Read every value below as a machine-learned estimate of what the stated method would give, not as a calculation or measurement. Some random noise has been added.

Based on ML-predicted HSE06, the defect binding energy (pair and separate parts all uncharged, positive means bound) for the W-on-Si substitution and the Si monovacancy in adjacent positions in the 4H-SiC lattice is estimated at 1.6 eV.
For the defect-defect binding energy for polar orthorhombic HfO2 with Ti at a site normally held by Hf sitting right next to a vacant Hf site (remark: all defects neutral), the ML-predicted HSE06 value is 0.15 eV.
The neutral-pair binding energy obtained with ML-predicted HSE06 for Bi on the O sublattice immediately neighbouring Na substituting for Ti in TiO2 (P42/mnm) is 5.4 eV.
When the 1NN complex of interstitial Ti with an interstitial Zr atom in GeO2 (P42/mnm) is treated with ML-predicted HSE06, the pair binding energy (neutral charge states, negative if unbound) is 0.1 eV.
ML-predicted HSE06 | an extra S atom between lattice sites and interstitial Li on neighbouring sites in ZrO2 (P21/c) | defect binding energy (pair and separate parts all uncharged, positive means bound) | about 3.14 eV
For the nearest-neighbour configuration of one Ta atom in place of a host Mo atom and an adsorbed F atom in monolayer MoSe2, the pairing energy (isolated neutral defects minus neutral pair, positive if bound) at the ML-predicted HSE06 level of theory is about 0.8 eV.
For the nearest-neighbour pair of the Zr_Ga substitutional defect and Hf on the Ga sublattice in GaP (F-43m), the pair binding energy (energy of the isolated neutral defects minus that of the neutral pair) expected from ML-predicted HSE06 is about 0.40 eV.
In the ML-predicted HSE06 description of a single N atom replacing Se immediately neighbouring the Si_Se substitutional defect in monolayer MoSe2, the binding energy (cost of moving the two defects far apart, all species neutral) is 0.21 eV.
ML-predicted HSE06 association energy (energy released on pairing, with all species neutral) for one Bi atom in place of a host O atom adjacent to H at an interstitial site in Al2O3 (C2/m): 2.35 eV.
For a single Sc interstitial paired with B at an interstitial site at nearest-neighbour distance in GaN, we find the ML-predicted HSE06 neutral complex binding energy to be 1.2 eV.
Entry for InGaZnO4 (P2/m) containing an empty Ga lattice site and Ca substituting for In as nearest neighbours: ML-predicted HSE06 neutral-pair binding energy (positive when the pair is more stable than its separate neutral parts) = about 0.0 eV.
For the defect-defect binding energy for Mo substituting for Ce next to the Al-on-Ce substitution in fluorite CeO2 (remark: all defects neutral), the ML-predicted HSE06 value is 0.6 eV.
In this work, the neutral binding energy (referenced to the two isolated neutral defects, positive if pairing is favoured) for the Cu interstitial in the first coordination shell of one W atom in an interstitial position in polar orthorhombic HfO2 at the ML-predicted HSE06 level is 0.1 eV.
In the ML-predicted HSE06 description of the nearest-neighbour configuration of substitutional C on the As site and the N_As substitutional defect in GaAs (F-43m), the binding energy (energy released when two neutral defects form a neutral pair) is about -0.1 eV.
Checked the ML-predicted HSE06 defect-pair binding energy for monolayer MoSe2 containing an adsorbed Zr atom and F at a site normally held by Se as nearest neighbours (remark: all defects neutral) and got about 3.05 eV.
Evaluating the pairwise binding energy for a complex of Mg occupying one Cu site and a vacant O site at nearest-neighbour separation in Cu2O (Pn-3m) (remark: all defects neutral) with ML-predicted HSE06 gives 0.2 eV.
This section concerns a complex of a vacancy on the Ga sublattice and Ta at a site normally held by Ga at nearest-neighbour separation in In0.5Ga0.5As, with In and Ga in alternate (001) planes (the real alloy is mostly random) (remark: all defects neutral), whose defect-defect binding energy in ML-predicted HSE06 is 1.6 eV.
